Output of a DFT surrogate for materials that may not exist (not first-principles results).

- Ca2PtSi3 (Cm): ML-r2SCAN meta-GGA cohesive energy with SOC 4.6 eV per atom
- RhPCl2 (P3m1): ML-r2SCAN+rVV10 cohesive energy with SOC 3.9 eV per atom
- LaErS3 (Pnma): ML-r2SCAN+rVV10 cohesive energy with SOC 6.0 eV per atom
- YSi4Ta (P4/mmm): ML-r2SCAN meta-GGA cohesive energy with SOC 5.4 eV per atom
- NbSO5 (P1): ML-r2SCAN meta-GGA cohesive energy with SOC 5.4 eV per atom
- YFeIn5 (P4/mmm): ML-r2SCAN meta-GGA cohesive energy with SOC 3.1 eV per atom
- Ba6Sr2Bi3Pd4Pt10 (P1): ML-r2SCAN meta-GGA cohesive energy with SOC 4.3 eV per atom
- ScAg2SnAu (P3m1): ML-r2SCAN meta-GGA cohesive energy with SOC 3.6 eV per atom
- Be2CON2 (Pmn21): ML-r2SCAN+rVV10 cohesive energy with SOC 6.1 eV per atom
- Cu3Zr7Au4 (C2/m): ML-r2SCAN meta-GGA cohesive energy with SOC 5.0 eV per atom
- TiCr3Sn2B2 (P3m1): ML-r2SCAN meta-GGA cohesive energy with SOC 4.4 eV per atom
- Sr2ScBi2 (P-3m1): ML-r2SCAN+rVV10 cohesive energy with SOC 3.3 eV per atom
- Na4Li2Bi2Br9Cl3 (C2/c): ML-r2SCAN+rVV10 cohesive energy with SOC 2.8 eV per atom
- Ag2CoGa2 (C2/m): ML-r2SCAN meta-GGA cohesive energy with SOC 3.2 eV per atom
- La13Pt2 (P-1): ML-r2SCAN meta-GGA cohesive energy with SOC 4.3 eV per atom
- SrSnSb (P4/nmm): ML-r2SCAN+rVV10 cohesive energy with SOC 3.4 eV per atom
- La8Au2Cu (C2/m): ML-r2SCAN meta-GGA cohesive energy with SOC 4.2 eV per atom
- TaCu4Au5 (P4/mmm): ML-r2SCAN meta-GGA cohesive energy with SOC 4.2 eV per atom
- Sb2Te2S (R3m): ML-r2SCAN+rVV10 cohesive energy with SOC 2.7 eV per atom
- La6In5Bi (Immm): ML-r2SCAN meta-GGA cohesive energy with SOC 3.7 eV per atom
- SrAuSe2 (R-3m): ML-r2SCAN meta-GGA cohesive energy with SOC 3.6 eV per atom
- ZnMg (Pnma): ML-r2SCAN meta-GGA cohesive energy with SOC 1.8 eV per atom
- Ag2Au6In (C2/m): ML-r2SCAN meta-GGA cohesive energy with SOC 3.4 eV per atom
- Zr4Ta4CO3 (P21/m): ML-r2SCAN meta-GGA cohesive energy with SOC 7.3 eV per atom
- Sr3MgPt2O9 (P-3m1): ML-r2SCAN meta-GGA cohesive energy with SOC 4.9 eV per atom
- Cu5Ge2As (I4/mcm): ML-r2SCAN meta-GGA cohesive energy with SOC 3.6 eV per atom
- Ti8N (P42/mnm): ML-r2SCAN meta-GGA cohesive energy with SOC 5.1 eV per atom
- Sr4ZrAg2W6Au14 (R-3m): ML-r2SCAN meta-GGA cohesive energy with SOC 4.5 eV per atom
- W2TiAuO (P4/mmm): ML-r2SCAN meta-GGA cohesive energy with SOC 5.9 eV per atom
- TiTa2Rh (P4mm): ML-r2SCAN meta-GGA cohesive energy with SOC 6.6 eV per atom
- MgPdCuSb2 (P-3m1): ML-r2SCAN meta-GGA cohesive energy with SOC 3.2 eV per atom
- C6H8Cl2HgN2 (P-1): ML-r2SCAN+rVV10 cohesive energy with SOC 4.3 eV per atom